# Properties predicted by machine learning for real and hypothetical materials (not first-principles results)

crystal & space group & case & method & remark & result \\
\hline
GaAs$_{0.375}$Sb$_{0.625}$/In$_{0.9375}$Ga$_{0.0625}$P heterojunction grown on InP(001) & - & - & ML-HSE06 + SOC & this method failed a lab check & valence band step from the second layer to the first layer 0.93 eV \\
cubic ZrGa$_{24}$In$_7$N$_{32}$ & No. 215 & (110) surface & ML-DFT-r2SCAN & - & vacuum work function 4.48 eV \\
TiO$_2$-HfO$_2$-MgO glass (molar ratio 47:27:26) & - & - & ML-r2SCAN+rVV10 & a learned potential made the glass & mass density (ρ) 5.52 g/cm^3 \\
amorphous Si62Ta38 oxynitride with 12% N & - & - & ML-DFT-r2SCAN & a learned potential made the glass & formation energy per atom -2.65 eV/atom \\
BaCu2Se2 & Pnma & Ni on Cu's site & ML-DFT-HSE06 & further charges may be stable & (0/-1) charge transition level above the VBM 1.36 eV \\
trigonal MgSbSe$_2$I & No. 150 & - & ML-DFT-HSE06 & - & predicted bandgap 1.83 eV \\
thortveitite-type In$_2$Si$_2$O$_7$ & - & substitutional magnesium impurity at the indium site, in the growth limit that most favours this defect & ML-r2SCAN with HSE06 band edges & further charges may be stable & formation energy for E$_F$ in the middle of the band gap 0.86 eV \\
ML PdS$_2$ supported on NiSi$_2$ (111) & - & - & ML-r2SCAN+rVV10 & - & unrelaxed work of adhesion 1.06 J m⁻² \\